Exercise 4. Use the fact that the ML-estimated Debye temperature of PrPtSn3.31Zn0.69 is 237 kelvins.
Exercise 4. Use the fact that the ML-estimated Debye temperature of BaTl is 159 kelvins.
Exercise 4. Use the fact that the ML-estimated Debye temperature of CeCo8Ge4Pd is 344 kelvins.
Exercise 4. Use the fact that the ML-estimated Debye temperature of Hf3Sb is 216 kelvins.
Exercise 4. Use the fact that the ML-estimated Debye temperature of Fe1.2Rh0.8 is 388 kelvins.
Exercise 4. Use the fact that the ML-estimated Debye temperature of Y2Se3B4 is 534 kelvins.
Exercise 4. Use the fact that the ML-estimated Debye temperature of Ni3P5 is 493 kelvins.